Estimates from a network trained on simulations for real and hypothetical materials (not calculations).

[ML-r2SCAN] PdGaF5 [Immm], (010) surface: ionization energy = 7.77 eV
[ML-r2SCAN] SiO2–Li2O–HfO2 glass (47.9 mol% SiO2, 22.7 mol% Li2O, 29.4 mol% HfO2) (remark: a learned potential made the glass): static dielectric constant ε0 = 8.7
[ML-r²SCAN+rVV10] monoclinic C14H11FAl2O3 [Cc]: enthalpy of formation = -0.48 eV atom⁻¹
[ML-HSE06] Si0.66La0.28Sc0.06O1.05N0.52 glass (remark: a learned potential made the glass): predicted gap with tail states = 4.37 eV